Approximate values: calculated results with some random noise added.

Using approximate r2SCAN with HSE06 band edges, we find that the φ<sub>Bn</sub> for Ti<sub>5</sub>Si<sub>3</sub> in contact with ZnTe(001) (remark: this method failed a lab check: a barrier's change between two contacts on one III–V crystal; this method failed a lab check: a barrier's change between two nitrides or other such compounds on Si or Ge) is about 1.3 eV.
Turning to As migration by the vacancy mechanism in TaN (P-6m2, WC-type, on N's site, paired with a vacancy of N), the approximate r2SCAN (0 0 1) in-plane migration barrier amounts to about 5.7 eV.
For the Nb-Sr pair (NbHf–SrHf) in monoclinic HfO<sub>2</sub>, approximate HSE06 gives the (2-/3-) triple acceptor level below the conduction band as 0.6 eV.
We consider a PtSeTe/Mo<sub>x</sub>W<sub>1−x</sub>Se<sub>2</sub> (x = 0.25) van der Waals heterostructure (remark: this method failed a lab check: barrier for holes), for which the approximate r2SCAN+rVV10 with HSE06 band edges valence-band edge of Mo<sub>0.25</sub>W<sub>0.75</sub>Se<sub>2</sub> above that of PtSeTe is about -0.64 eV.
According to approximate r2SCAN, the ΔE<sub>seg</sub> (bulk Si → interface) for the Br interstitial at the interface between Ge and the Si(110) substrate (0.8×10¹⁴ atoms/cm²) (remark: another sort of site lies lower) equals about -0.33 eV.
Entry for InGaAs<sub>2</sub>(001) (P-4m2) [zincblende (100)] with a BaTe<sub>3</sub>(001) (P-42<sub>1</sub>m) overlayer: approximate r2SCAN+rVV10 with HSE06 band edges valence-band edge of BaTe<sub>3</sub> above that of InGaAs<sub>2</sub> = 0.5 eV.
In the approximate HSE06 description of interstitial Mg (Mg<sub>i</sub>) diffusion in 3C-SiC (charge state +2), the E<sub>m</sub> (3D) is 2.7 eV.
The approximate r2SCAN+rVV10 prediction for the ideal work of separation (W<sub>sep</sub>) of an InGaP<sub>2</sub>(100) (P-4m2) [zincblende (110)]/K<sub>2</sub>Te(110) (Fm-3m) junction is 0.63 J m⁻².
As for the H-H pair (H<sub>i</sub>–H<sub>i</sub>) in α-CaF<sub>2</sub>, the (0/2-) transition level above the valence band with approximate HSE06 comes out at about 7.94 eV.
Turning to AlInN<sub>2</sub>(010) (Pmc2<sub>1</sub>) [wurtzite (10-10)] with a BiVO<sub>4</sub>(010) (Pbcn) overlayer, the approximate r2SCAN+rVV10 with HSE06 band edges conduction-band edge of BiVO<sub>4</sub> above that of AlInN<sub>2</sub> amounts to -0.40 eV.
Question: For the Li interstitial at the interface between Ge and the Si(111) substrate (1.95×10¹⁴ atoms/cm²), what is the partition energy ΔE<sub>part</sub> (in Ge relative to in Si) in approximate r2SCAN? Answer: about 0.2 eV.
Approximate HSE06 predicts the (0/-) acceptor level above the valence band for the Li-Li pair (LiZn–LiZn) in wurtzite ZnO to be about 0.41 eV.
With approximate r2SCAN, the unrelaxed work of separation for the amorphous ZrO<sub>2</sub>–largely disordered RuSr interface, with 2 interfacial O atoms per nm² (remark: a learned potential made the glass) is about 3.3 J m⁻².
